All results below come from a machine-learned surrogate that estimates what the named method would give; none is a calculation or measurement. Some random noise has been added.

[ML-DFT (r2SCAN)] The dopant segregation energy for VSi₂ on Ge (110) with an extra Cl atom between lattice sites at the interface (remark: an idealized interface) is about -2.9 eV.
Question: For the Nb interstitial in the interfacial region of TaGe₂ (CrSi2 type)/Si (001) (remark: an idealized interface), what is the segregation energy per atom (most stable interface position minus a position inside the semiconductor) in ML-DFT (r2SCAN)? Answer: -2.4 eV.
In this work, the interfacial segregation energy for the C-on-Ge substitution at the Ge (110) face beneath a layer of TaPd₂ (remark: an idealized interface) at the ML-DFT (r2SCAN) level is -0.2 eV.
At the ML-DFT (r2SCAN) level, the segregation energy (final minus initial energy as the dopant leaves the semiconductor interior for the best interface site) for the YH₂ (relaxed from COD 9009050)/Si (001) interface with the Zn-on-Si substitution (remark: an idealized interface) is -1.9 eV.
Our ML-DFT (r2SCAN) estimate of the dopant segregation energy for substitutional Ga on the Si site at the SiGe (001) face beneath a layer of Hf₂Ga (relaxed from COD 1524524) (remark: an idealized interface) is -0.6 eV.
Note that the ML-DFT (r2SCAN) interfacial segregation energy for the As-on-Si substitution at the plane of contact between HfTiO₄ and Si (001) (remark: an idealized interface; a learned potential made the glass) is about -0.1 eV.
